Machine-learning estimates, not calculations

HfO2 [Pca21], F on O's site next to Mo on Hf's site
functional: estimated HSE06
fixed-charge binding energy (q = 0): 0.28 eV